# Approximate values from a learned model for materials that may not exist

ML-HSE06+D3 gives (MnH3NH3)2ZnCl4 (Cmce) a formation energy per atom of -0.71 eV/atom. ML-r²SCAN predicts that tetragonal BaEu2PtO5 (P-4b2, tetragonal) has a modulus of elasticity in shear of 56 GPa. ML-r²SCAN predicts that amorphous LaSiOxNy (La:Si = 65:35, O:N = 94:6) (remark: a learned potential made the glass) has an estimated band gap E_g including band-tail states of 3.82 eV. ML-r²SCAN gives amorphous AlYSiBOxNy (Al:Y:Si:B = 48:30:18:4, O:N = 85:15) (remark: a learned potential made the glass) a total dielectric constant (electronic + ionic) of 11.0. ML-HSE06 with spin–orbit coupling gives the AlAs–InP heterointerface, coherently strained to (001)-oriented Al0.75Ga0.25As (remark: this method failed a lab check) a valence band discontinuity ΔE_v (positive if higher in AlAs) of -0.25 eV. ML-r2SCAN with HSE06 band edges gives N on In's site in GaIn3N4 (Cm) (remark: further charges may be stable) a (0/+) level relative to the valence band maximum of 0.97 eV. ML-r²SCAN predicts that rhombohedral SrBi2MnO6 (R3, rhombohedral) has a CBM effective mass of 1.53 m_0. ML-r2SCAN and r2SCAN+rVV10 gives Li2SnHg2Se7 (R32) a high-frequency dielectric constant of 7.95. ML-r2SCAN+rVV10 predicts that a (301) slab of tetragonal CsMoI3 (I4/mmm, tetragonal) has an E_surf of 0.18 J/m^2. ML-r²SCAN predicts that the (101) surface of Hf2GeAl3 (P21/m) has an electron work function of 4.27 eV. ML-GGA-PBEsol predicts that trigonal Ti9As2N4 (P-3c1, trigonal) has a modulus of elasticity in shear of 106 GPa. ML-r²SCAN predicts that amorphous SiYOxNy (Si:Y = 74:26, O:N = 61:39) (remark: a learned potential made the glass) has a total dielectric constant (electronic + ionic) of 9.7.